tetragonal BiAl4Pd15 (P4/mmm) by ML-DFT-r2SCAN → Drude plasma energy ħΩ_p 3.38 eV
tetragonal TiZnAg2Te4 (I-4), zinc-on-silver antisite by ML-r²SCAN+rVV10 with HSE06 band edges (remark: further charges may be stable) → (+/0) thermodynamic transition level above the valence band edge 1.03 eV
hexagonal InSrGe(0001) surface (P6_3/mmc) by ML-RPBE → ΔE_N (RPBE) 0.46 eV
monoclinic Ga2Ca3P4 (C2/c), strontium-for-calcium substitution, in the growth regime where the defect forms most readily by ML-r²SCAN with HSE06 band edges (remark: further charges may be stable) → defect formation enthalpy with the Fermi energy at midgap 0.17 eV
melt-quenched amorphous In2O3-SnO2-TiO2 (26.6 mol% In2O3 and 22.8 mol% TiO2, balance SnO2) by ML-r²SCAN+rVV10 (remark: a learned potential made the glass) → formation energy per atom -2.06 eV atom⁻¹
tetragonal Co3Y2P4 (P-4m2) by ML-DFT-r2SCAN → Drude plasma energy ħΩ_p 3.50 eV
InxGa1−xAs (x = 0.125)/Al0.9375Ga0.0625As0.8125P0.1875 on a (001) In0.375Ga0.625As substrate by ML-HSE06 + spin-orbit coupling (remark: this method failed a lab check) → band offset VBM(first layer) − VBM(second layer) 0.53 eV
tetragonal La2BaN6 (I4/mmm) by ML-DFT-r2SCAN → ΔE_f -0.88 eV atom⁻¹
monoclinic AgY5Se4 (C2/m) by ML-r²SCAN+rVV10 → estimated bandgap energy 0.00 eV
LaMgInSe3 (P1) by ML-r²SCAN+rVV10 → hole mass 0.73 m₀
largely disordered MoTl deposited on amorphous Al2O3, with 7 O/nm² at the interface by ML-DFT-r2SCAN (remark: a learned potential made the glass) → unrelaxed W_sep 1.93 J/m2
melt-quenched amorphous Ge39Te38Sb14Ga9 by an ML model of a learned potential → density ρ 5.39 g/cm^3